Properties predicted by machine learning for materials that may not exist (not simulated directly)

## Cs<sub>2</sub>Ag<sub>2</sub>HgAs<sub>2</sub> (space group C2/m, no. 12)
ML-r²SCAN+rVV10 results
cohesive energy with spin-orbit coupling: 2.45 eV/atom

## Ca<sub>2</sub>Nb<sub>2</sub>Al<sub>5</sub>Sn<sub>2</sub>Au (space group P6<sub>3</sub>/mmc, no. 194)
ML-r2SCAN meta-GGA results
cohesive energy with spin-orbit coupling: 4.13 eV/atom

## Ba<sub>3</sub>Sr<sub>3</sub>Sc<sub>3</sub>Sb (space group P2<sub>1</sub>/c, no. 14)
ML-r2SCAN meta-GGA results
cohesive energy with spin-orbit coupling: 2.77 eV/atom

## Sr<sub>10</sub>Mg<sub>3</sub>Sb<sub>3</sub> (space group P-62m, no. 189)
ML-r²SCAN+rVV10 results
cohesive energy with spin-orbit coupling: 2.61 eV/atom